| crystal | space group | system | theory | remark | result |
|---|---|---|---|---|---|
| LaGaO3/LaScO3 on LaSc0.25In0.75O3(001) | - | - | an ML model of a dielectric-dependent hybrid + SOC | this method failed a lab check | ΔEv (first layer relative to the second layer) 0.10 eV |
| tetragonal HgSrO2 | P4/mmm | - | ML-r2SCAN meta-GGA | - | hole effective mass mp* 0.96 mₑ |
| InCu3SbTe4 | R3m | - | ML-r2SCAN meta-GGA | - | bulk elastic modulus 49.3 GPa |
| CdS0.25Se0.75/Hg0.4375Zn0.5625Se0.8125Te0.1875 heterojunction on a (001) InP substrate | - | - | ML-HSE06 + SOC | this method failed a lab check | ΔEc (second layer relative to the first layer) -0.15 eV |
| BeSe(110)/Li3TaO4(001) interface | - | - | ML-r2SCAN+rVV10 | this method failed a lab check | work of separation per unit area 0.83 J/m2 |
| InGaP2(100) [zincblende (110)]/Ba3Nb2O8(01-12) | - | - | ML-r2SCAN+rVV10 with HSE06 band edges | - | ΔEv (film relative to the substrate) 3.18 eV |
| rhombohedral TlNdS2 | R-3m | interstitial Pd atom (Pd_i) | an ML model of the study of a defect (r2SCAN+rVV10, against HSE06's band edges) | further charges may be stable | defect formation energy at mid-gap under the most favorable growth conditions 1.15 eV |
| HgCdTe2(100) [zincblende (110)]/Ni(100) interface | - | - | ML-r2SCAN+rVV10 | this method failed a lab check | work of separation per unit area 2.17 J/m2 |
| KTaO3/Na0.5Ag0.5TaO3 on PrScO3(001) | - | - | an ML model of a dielectric-dependent hybrid + SOC | this method failed a lab check | ΔEv (first layer relative to the second layer) -0.42 eV |
| Se0.46As0.32Te0.22 glass | - | - | ML-r2SCAN+rVV10 | a learned potential made the glass | tensile modulus 15.9 GPa |
| Pd(111) coating on rock salt-type LiCl(110) | - | - | ML-r2SCAN+rVV10 with HSE06 band edges | - | ΦBn 4.32 eV |
| P-6m2 WN(10-10) on I4122 CdAs2(100) | - | - | ML-r2SCAN+rVV10 with HSE06 band edges | this method failed a lab check | ΦBn 0.39 eV |
| tetragonal HgGaAlSe4 | I-4 | - | ML-r2SCAN+rVV10 | - | estimated energy band gap 1.66 eV |
| orthorhombic Cu2ZnSnTe2Se2 | Fmm2 | - | ML-r2SCAN+rVV10 | without LO-TO splitting | top zone-centre optical mode 215 cm^-1 |
| Ag4I3Cl | I-42m | - | ML-r2SCAN+rVV10 | without LO-TO splitting | top zone-centre optical mode 174 cm^-1 |
| triclinic Cu2MoV3(PO4)6 | P1 | - | ML-r2SCAN+U | - | hole effective mass mp* 17.9 mₑ |
| orthorhombic CaYFe2O6 | Pmn2_1 | - | ML-r2SCAN+U | - | G-modulus 83 GPa |
| GaGeAs | Imm2 | (010) surface | ML-RPBE | - | RPBE-calculated oxygen adsorption energy ΔE_O* 1.01 eV |
| monoclinic CrNb2PSe3 | P2_1/m | - | ML-r2SCAN meta-GGA | - | E_f -0.93 eV atom⁻¹ |
| Hg0.125Zn0.875S0.25Te0.75/InAs0.75Sb0.25 heterojunction on a (001) GaSb substrate | - | - | ML-HSE06 + SOC | this method failed a lab check | ΔEc (second layer relative to the first layer) -0.92 eV |
| orthorhombic CrCo2Ir | Cmcm | (110) slab | ML-RPBE | - | RPBE-calculated chlorine adsorption energy ΔE_Cl* -1.21 eV |
| Cs2GeTe3O12 | R-3m | - | ML-r2SCAN meta-GGA | - | clamped-ion permittivity ε∞ computed with the r2SCAN functional 3.81 |
| tetragonal RhIr2Zn5 | I4/mmm | - | ML-r2SCAN meta-GGA | - | estimated energy band gap 0.00 eV |
| tetragonal WCrNbO | P4/nmm | - | ML-r2SCAN meta-GGA | - | bulk elastic modulus 214 GPa |
| monoclinic Nd(SO4)Cl | P2_1/c | (100) slab, from the bulk band edges | ML-HSE06 hybrid DFT | 4f levels left out | ionization energy 9.46 eV |
| interface between Pd2Ga and AlGaN2(10-10) | - | - | ML-r2SCAN meta-GGA | - | interfacial energy 1.96 J/m2 |
| Au(111) deposited on hexagonal CdO(10-10) | - | - | ML-r2SCAN+rVV10 with HSE06 band edges | this method failed a lab check | ΦBn -0.44 eV |
| orthorhombic La7Ru2Ga2 | Imm2 | - | ML-r2SCAN meta-GGA | - | bulk elastic modulus 45.9 GPa |
| Na3Cu3P2 | R-3m | - | ML-r2SCANh | - | estimated energy band gap 1.27 eV |
| orthorhombic RbK2AuO2 | Pnnm | - | ML-r2SCAN meta-GGA | - | clamped-ion permittivity ε∞ computed with the r2SCAN functional 3.25 |
| rhombohedral PbHfF6 | R-3 | - | ML-r2SCAN meta-GGA | - | electron effective mass m* 1.00 mₑ |
| orthorhombic BaCl2·H2O | Pnma | - | ML-HSE06 hybrid DFT | - | estimated energy band gap 6.71 eV |